Machine-learning estimates, not calculations

We ran ML-predicted HSE on the complex formed by a C substitutional on O and a Mn substitutional on In (CO–MnIn) in bixbyite In$_{2}$O$_{3}$ (remark: shallow levels aren't counted) and found that its (6+/4+) transition level below the conduction band is 1.42 eV.
When Li on Sn's site next to S on O's site in rutile SnO2 [P42/mnm] is calculated with surrogate HSE (remark: shallow levels aren't counted), the (2+/+) double donor level below the conduction band is 1.15 eV.
When Cu on Y's site next to a vacancy of Y in cubic Y2O3 [Ia-3] is calculated with ML-predicted HSE (remark: shallow levels aren't counted), the (−/3−) transition level below the conduction band is 3.52 eV.
We ran ML-HSE on the complex formed by a Ca substitutional on Ga and a Nb substitutional on Ga (CaGa–NbGa) in AsGa (remark: shallow levels aren't counted) and found that its (0/−) acceptor level below the conduction band is 0.32 eV.
When the complex formed by a S substitutional on O and the vanadium interstitial in wurtzite BeO is calculated with ML-HSE (remark: shallow levels aren't counted), the (3+/2+) triple donor level below the conduction band is 6.95 eV.
When the complex formed by a Ni substitutional on Si and an O substitutional on Si (NiSi–OSi) in 4H-CSi is calculated with ML-estimated HSE (remark: shallow levels aren't counted), the (2+/+) double donor level below the conduction band is 2.95 eV.
We ran ML-HSE on Be on B's site next to interstitial Fe in cubic BAs [F-43m] (remark: shallow levels aren't counted) and found that its (0/−) acceptor level below the conduction band is 0.31 eV.
When the complex formed by an As substitutional on Ga and a Nb substitutional on Ga (AsGa–NbGa) in GaInO$_{4}$Zn [P2/m] (ordered mixed crystal) is calculated with ML-estimated HSE (remark: shallow levels aren't counted), the (4+/2+) transition level below the conduction band is 0.96 eV.
When the complex formed by a Ta substitutional on Zr and a W substitutional on Hf (TaZr–WHf) in HfO$_{4}$Zr [Pc] (ordered mixed crystal) is calculated with ML-predicted HSE (remark: shallow levels aren't counted), the (−/2−) double acceptor level below the conduction band is 0.68 eV.
We ran estimated HSE on the complex formed by the H interstitial and the Na interstitial (H$_{\mathrm{i}}$–Na$_{\mathrm{i}}$) in diamond (C) (remark: shallow levels aren't counted) and found that its (2+/+) double donor level below the conduction band is 4.9 eV.
We ran ML-predicted HSE on Ni on Ga's site next to Zr on Ga's site in beta-Ga2O3 [C2/m] (remark: shallow levels aren't counted) and found that its (+/0) donor level below the conduction band is 3.09 eV.
When O on Hf's site next to interstitial Co in HfO2 [Pca21] is calculated with ML-estimated HSE (remark: shallow levels aren't counted), the (0/−) acceptor level below the conduction band is 2.87 eV.
We ran ML-HSE on C on Ca's site next to Na on Ca's site in CaF2 [Fm-3m] (remark: shallow levels aren't counted) and found that its (3+/2+) triple donor level below the conduction band is 9.06 eV.
When the complex formed by a Fe substitutional on B and a Li substitutional on B (FeB–LiB) in c-BN is calculated with ML-predicted HSE (remark: shallow levels aren't counted), the (0/−) acceptor level below the conduction band is 4.21 eV.
When the complex formed by a C substitutional on O and the Be interstitial (C$_{\mathrm{O}}$–Be$_{\mathrm{i}}$) in alpha-quartz GeO$_{2}$ is calculated with ML-HSE (remark: shallow levels aren't counted), the (2+/+) double donor level below the conduction band is 3.74 eV.
We ran surrogate HSE on the complex formed by a Be substitutional on W and a W monovacancy (BeW–VW) in tungstenite (S$_{2}$W) [P6$_{3}$/mmc] (remark: shallow levels aren't counted) and found that its (−/2−) double acceptor level below the conduction band is 0.84 eV.
We ran ML-HSE on the complex formed by a Sn substitutional on Zn and the C interstitial (Sn$_{\mathrm{Zn}}$–C$_{\mathrm{i}}$) in OZn (remark: shallow levels aren't counted) and found that its (2+/0) transition level below the conduction band is 0.45 eV.
We ran ML-HSE on the complex formed by a Be substitutional on Al and a Fe substitutional on Al (BeAl–FeAl) in AlN (remark: shallow levels aren't counted) and found that its (0/−) acceptor level below the conduction band is 4.41 eV.
We ran ML-predicted HSE on the complex formed by a Hf substitutional on La and the vanadium interstitial in A-La$_{2}$O$_{3}$ (remark: shallow levels aren't counted) and found that its (0/−) acceptor level below the conduction band is 0.54 eV.
When Lu on Zr's site next to W on Zr's site in monoclinic ZrO2 [P21/c] is calculated with ML-HSE (remark: shallow levels aren't counted), the (+/0) donor level below the conduction band is 2.06 eV.
We ran ML-HSE on the complex formed by a Re substitutional on Mg and an O self-interstitial (Re$_{\mathrm{Mg}}$–O$_{\mathrm{i}}$) in MgO (remark: shallow levels aren't counted) and found that its (+/0) donor level below the conduction band is 2.69 eV.
When S on Si's site next to interstitial F in zinc-blende SiGe [F-43m] (an ordered alloy) is calculated with ML-predicted HSE (remark: shallow levels aren't counted), the (+/0) donor level below the conduction band is 0.28 eV.
We ran ML-HSE on the complex formed by a C substitutional on O and a Mg substitutional on Si (CO–MgSi) in N$_{2}$OSi$_{2}$ [Cmc2$_{1}$] (remark: shallow levels aren't counted) and found that its (2−/3−) triple acceptor level below the conduction band is 2.21 eV.
We ran ML-estimated HSE on Sn on Ga's site next to interstitial Mn in wurtzite GaN [P63mc] (remark: shallow levels aren't counted) and found that its (4+/3+) transition level below the conduction band is 3.16 eV.
We ran ML-predicted HSE on the complex formed by a Ga substitutional on Ti and the vanadium interstitial in tetragonal O$_{3}$SrTi (remark: shallow levels aren't counted) and found that its (+/0) donor level below the conduction band is 0.62 eV.
We ran ML-HSE on the complex formed by a Ge self-interstitial and the Li interstitial (Ge$_{\mathrm{i}}$–Li$_{\mathrm{i}}$) in Ge (remark: shallow levels aren't counted) and found that its (3+/+) transition level below the conduction band is 0.7 eV.
When the complex formed by a Sc substitutional on Mo and an Y substitutional on Mo (ScMo–YMo) in 2H-MoS$_{2}$ [P6$_{3}$/mmc] is calculated with surrogate HSE (remark: shallow levels aren't counted), the (3−/4−) transition level below the conduction band is 0 eV.
We ran surrogate HSE on B on Si's site next to Mg on Hf's site in HfSiO4 [I41/amd] (remark: shallow levels aren't counted) and found that its (−/2−) double acceptor level below the conduction band is 5.47 eV.
We ran ML-estimated HSE on Sn on Sc's site next to Zn on Sc's site in cubic Sc2O3 [Ia-3] (remark: shallow levels aren't counted) and found that its (+/0) donor level below the conduction band is 4.88 eV.
When the complex formed by an In substitutional on Si and the vanadium interstitial in O$_{4}$SiZr [I4$_{1}$/amd] is calculated with ML-predicted HSE (remark: shallow levels aren't counted), the (−/2−) double acceptor level below the conduction band is 0.39 eV.
When the complex formed by substitutional Zn and the Na interstitial (Zn$_{\mathrm{Si}}$–Na$_{\mathrm{i}}$) in Si is calculated with ML-HSE (remark: shallow levels aren't counted), the (0/−) acceptor level below the conduction band is 0.88 eV.
We ran ML-estimated HSE on the complex formed by a Cd substitutional on Al and the N interstitial (Cd$_{\mathrm{Al}}$–N$_{\mathrm{i}}$) in rhombohedral perovskite AlLaO$_{3}$ (remark: shallow levels aren't counted) and found that its (3+/2+) triple donor level below the conduction band is 5 eV.